# ML estimates (not first-principles results)

two-layer Mg(OH)2 by ML-r2SCAN+rVV10 (remark: this method failed a lab check) -> work of separation 0.553 J/m²
two-layer V2Se by ML-r2SCAN+rVV10 (remark: this method failed a lab check) -> work of separation 0.489 J/m²
two-layer LuHCl by ML-r2SCAN+rVV10 (remark: this method failed a lab check) -> work of separation 0.236 J/m²
two-layer Zr2AsS2 by ML-r2SCAN+rVV10 (remark: this method failed a lab check) -> work of separation 0.330 J/m²
two-layer NaHfPO3F(OH) by ML-r2SCAN+rVV10 (remark: this method failed a lab check) -> work of separation 0.535 J/m²
two-layer NiTe by ML-r2SCAN+rVV10 (remark: this method failed a lab check) -> work of separation 0.607 J/m²
two-layer CuAlH2Se6 by ML-r2SCAN+rVV10 (remark: this method failed a lab check) -> work of separation 0.294 J/m²
two-layer ThAlTe6 by ML-r2SCAN+rVV10 (remark: this method failed a lab check) -> work of separation 0.301 J/m²
two-layer Nb2PtSe6 by ML-r2SCAN+rVV10 (remark: this method failed a lab check) -> work of separation 0.354 J/m²
two-layer AlBr3 by ML-r2SCAN+rVV10 (remark: this method failed a lab check) -> work of separation 0.166 J/m²
two-layer LaSiI by ML-r2SCAN+rVV10 (remark: this method failed a lab check) -> work of separation 0.230 J/m²
two-layer FeCl3 by ML-r2SCAN+rVV10 (remark: this method failed a lab check) -> work of separation 0.192 J/m²
bilayer CrAsS3 by ML-r2SCAN+rVV10 (remark: this method failed a lab check) -> work of separation 0.292 J/m²
bilayer La2SnI2 (space group 166) by ML-r2SCAN+rVV10 (remark: this method failed a lab check) -> work of separation 0.203 J/m²
bilayer CrI3 by ML-r2SCAN+rVV10 (remark: this method failed a lab check) -> work of separation 0.212 J/m²
bilayer LiAsH2O2 by ML-r2SCAN+rVV10 (remark: this method failed a lab check) -> work of separation 0.193 J/m²
bilayer NbFeTe2 by ML-r2SCAN+rVV10 (remark: this method failed a lab check) -> work of separation 0.356 J/m²
two-layer TaMoS4 by ML-r2SCAN+rVV10 (remark: this method failed a lab check) -> work of separation 0.376 J/m²
two-layer AuBr by ML-r2SCAN+rVV10 (remark: this method failed a lab check) -> work of separation 0.255 J/m²
bilayer TiNi2Te2 by ML-r2SCAN+rVV10 (remark: this method failed a lab check) -> work of separation 0.380 J/m²
two-layer Ti2SbS2 by ML-r2SCAN+rVV10 (remark: this method failed a lab check) -> work of separation 0.396 J/m²
two-layer MnNiTe3 by ML-r2SCAN+rVV10 (remark: this method failed a lab check) -> work of separation 0.456 J/m²
bilayer NaSnPO3F(OH) by ML-r2SCAN+rVV10 (remark: this method failed a lab check) -> work of separation 0.565 J/m²
two-layer SrBi2O4 by ML-r2SCAN+rVV10 (remark: this method failed a lab check) -> work of separation 0.353 J/m²
two-layer WFeCl5 by ML-r2SCAN+rVV10 (remark: this method failed a lab check) -> work of separation 0.214 J/m²
two-layer GeNBr by ML-r2SCAN+rVV10 (remark: this method failed a lab check) -> work of separation 0.220 J/m²
two-layer FeCoTe4 by ML-r2SCAN+rVV10 (remark: this method failed a lab check) -> work of separation 0.566 J/m²
two-layer NaInI4O12 by ML-r2SCAN+rVV10 (remark: this method failed a lab check) -> work of separation 0.756 J/m²
bilayer Ta2CoS6 by ML-r2SCAN+rVV10 (remark: this method failed a lab check) -> work of separation 0.346 J/m²
two-layer Li2TeO3 by ML-r2SCAN+rVV10 (remark: this method failed a lab check) -> work of separation 0.274 J/m²
two-layer Ta2NiS6 by ML-r2SCAN+rVV10 (remark: this method failed a lab check) -> work of separation 0.328 J/m²
two-layer CrPS3 by ML-r2SCAN+rVV10 (remark: this method failed a lab check) -> work of separation 0.270 J/m²